Rough figures, taken from calculations and perturbed at random

4H-SiC in P63mc, B on C's site next to interstitial C by approximate HSE06 (remark: B_C–C_i(+3) has rearranged away from the named sites) → pairing energy for (B_C-Cᵢ)³⁺ from B_C¹⁺ + Cᵢ²⁺ (energy released on pairing) 5.52 eV
ZrHfO₄ in Pc, Ta substituting for Hf next to a Zr monovacancy, compositionally ordered alloy by approximate HSE06 (remark: the host may rearrange around Ta_Hf–v_Zr(0); Ta_Hf–v_Zr can rearrange into a lower defect; v_Zr(0) can rearrange into a lower defect; the host may rearrange around v_Zr(0); v_Zr can rearrange into a lower defect) → pairing energy for neutral pair from neutral constituents (energy released on pairing) 2.89 eV